Machine-learning estimates for possibly hypothetical materials (not simulated directly).

KₓNa₁₋ₓNbO₃ (x = 0.5)/BaTiO₃ heterojunction grown on SrZr₀.₅Sn₀.₅O₃(001) by an ML model of a dielectric-dependent hybrid + SOC (remark: this method failed a lab check) → hole barrier from the first layer into the second layer -0.04 eV
KNbO3/Sr0.5Pb0.5HfO3 on SrSnO3(001) by an ML model of a dielectric-dependent hybrid + SOC (remark: this method failed a lab check) → hole barrier from the first layer into the second layer -0.69 eV
PbSnO3/LaGa0.5Sc0.5O3 on BaSnO3(001) by an ML model of a dielectric-dependent hybrid + SOC (remark: this method failed a lab check) → hole barrier from the first layer into the second layer 0.46 eV
KₓAg₁₋ₓNbO₃ (x = 0.5)/SrTiO₃ heterojunction grown on K₀.₅Ag₀.₅TaO₃(001) by an ML model of a dielectric-dependent hybrid + SOC (remark: this method failed a lab check) → hole barrier from the first layer into the second layer 0.11 eV
β-(AlₓIn₁₋ₓ)₂O₃ (x = 0.75)/β-AlInₓGa₁₋ₓO₃ (x = 0.25) heterojunction grown on β-Ga₂O₃(001) by an ML model of a dielectric-dependent hybrid + SOC (remark: this method failed a lab check) → hole barrier from the first layer into the second layer -0.13 eV
β-Al0.25In0.5Ga1.25O3/β-AlIn0.5Ga0.5O3 on β-Ga2O3(001) by an ML model of a dielectric-dependent hybrid + SOC (remark: this method failed a lab check) → hole barrier from the first layer into the second layer 0.16 eV
SrHf0.75Sn0.25O3/NaSbO3 on NdGaO3(001) by an ML model of a dielectric-dependent hybrid + SOC (remark: this method failed a lab check) → hole barrier from the first layer into the second layer 0.47 eV
NaSbO₃/SrSnO₃ heterojunction grown on SrTiO₃(001) by an ML model of a dielectric-dependent hybrid + SOC (remark: this method failed a lab check) → hole barrier from the first layer into the second layer -0.14 eV
NaSbO₃/K₀.₅Ag₀.₅Ta₀.₅Nb₀.₅O₃ heterojunction grown on BiAl₀.₇₅Ga₀.₂₅O₃(001) by an ML model of a dielectric-dependent hybrid + SOC (remark: this method failed a lab check) → hole barrier from the first layer into the second layer -1.51 eV
NaNbO₃/KTaO₃ heterojunction grown on AgNbO₃(001) by an ML model of a dielectric-dependent hybrid + SOC (remark: this method failed a lab check) → hole barrier from the first layer into the second layer 0.14 eV
β-Al₀.₂₅In₀.₅Ga₁.₂₅O₃/β-AlInₓGa₁₋ₓO₃ (x = 0.25) heterojunction grown on β-Ga₂O₃(2̄01) by an ML model of a dielectric-dependent hybrid + SOC (remark: this method failed a lab check) → hole barrier from the first layer into the second layer 0.44 eV
LaAl0.75Sc0.25O3/LaYO3 on LaAlO3(001) by an ML model of a dielectric-dependent hybrid + SOC (remark: this method failed a lab check) → hole barrier from the first layer into the second layer -0.12 eV
KNbₓSb₁₋ₓO₃ (x = 0.5)/SrSnO₃ heterojunction grown on NaTa₀.₇₅Nb₀.₂₅O₃(001) by an ML model of a dielectric-dependent hybrid + SOC (remark: this method failed a lab check) → hole barrier from the first layer into the second layer 0.09 eV
BaₓSr₁₋ₓTiO₃ (x = 0.5)/LaScO₃ heterojunction grown on PrScO₃(001) by an ML model of a dielectric-dependent hybrid + SOC (remark: this method failed a lab check) → hole barrier from the first layer into the second layer 0.41 eV
SrₓCa₁₋ₓSnO₃ (x = 0.5)/CaSnO₃ heterojunction grown on KTaO₃(001) by an ML model of a dielectric-dependent hybrid + SOC (remark: this method failed a lab check) → hole barrier from the first layer into the second layer 0.03 eV
NaSbO₃/SrHfO₃ heterojunction grown on AgNbO₃(001) by an ML model of a dielectric-dependent hybrid + SOC (remark: this method failed a lab check) → hole barrier from the first layer into the second layer -0.41 eV
β-(InₓGa₁₋ₓ)₂O₃ (x = 0.125)/β-Al₀.₇₅In₀.₅Ga₀.₇₅O₃ heterojunction grown on β-Al₀.₅In₀.₅GaO₃(2̄01) by an ML model of a dielectric-dependent hybrid + SOC (remark: this method failed a lab check) → hole barrier from the first layer into the second layer -0.09 eV
SrSnO₃/Sr₀.₅Pb₀.₅Zr₀.₇₅Ti₀.₂₅O₃ heterojunction grown on BiSc₀.₂₅In₀.₇₅O₃(001) by an ML model of a dielectric-dependent hybrid + SOC (remark: this method failed a lab check) → hole barrier from the first layer into the second layer -1.42 eV
AgTaO₃/SrSnO₃ heterojunction grown on NdGaO₃(001) by an ML model of a dielectric-dependent hybrid + SOC (remark: this method failed a lab check) → hole barrier from the first layer into the second layer 1.40 eV
SrGeO₃/LaGaO₃ heterojunction grown on K₀.₅Ag₀.₅TaO₃(001) by an ML model of a dielectric-dependent hybrid + SOC (remark: this method failed a lab check) → hole barrier from the first layer into the second layer 0.16 eV
BaHfₓGe₁₋ₓO₃ (x = 0.25)/YGaₓLu₁₋ₓO₃ (x = 0.25) heterojunction grown on PrScO₃(001) by an ML model of a dielectric-dependent hybrid + SOC (remark: this method failed a lab check) → hole barrier from the first layer into the second layer -0.47 eV
SrSnO₃/BaₓCa₁₋ₓSnO₃ (x = 0.5) heterojunction grown on SrTiO₃(001) by an ML model of a dielectric-dependent hybrid + SOC (remark: this method failed a lab check) → hole barrier from the first layer into the second layer -0.02 eV
NaₓAg₁₋ₓSbO₃ (x = 0.5)/SrₓCa₁₋ₓHfO₃ (x = 0.5) heterojunction grown on LaSc₀.₅Lu₀.₅O₃(001) by an ML model of a dielectric-dependent hybrid + SOC (remark: this method failed a lab check) → hole barrier from the first layer into the second layer 0.95 eV
BaSnO₃/BaZrₓTi₁₋ₓO₃ (x = 0.25) heterojunction grown on Ca₀.₅Pb₀.₅Zr₀.₅Hf₀.₅O₃(001) by an ML model of a dielectric-dependent hybrid + SOC (remark: this method failed a lab check) → hole barrier from the first layer into the second layer -0.61 eV